Neural-network predictions (not simulated directly).

the monoclinic As2Se3(010)/cubic Ge(110) interface was studied in ML-r2SCAN+rVV10 with HSE06 band edges, where its valence offset (film less substrate) equals -1.15 eV.

amorphous Sc45Ti33Ta22 oxide was studied in ML-r2SCAN with HSE06's shift (remark: a learned potential made the glass; this method failed a lab check), where its predicted Tauc gap equals 4.37 eV.

a film of MoTi on amorphous ZrO2 was studied in ML-r2SCAN meta-GGA (remark: a learned potential made the glass; this method failed a lab check), where its effective work function equals 3.85 eV.

K0.5Ag0.5Ta0.5Nb0.5O3/Sr0.5Ca0.5HfO3 on YInO3(001) was studied in an ML model of a dielectric-dependent hybrid with spin–orbit coupling (remark: this method failed a lab check), where its hole barrier from the first layer into the second equals 0.73 eV.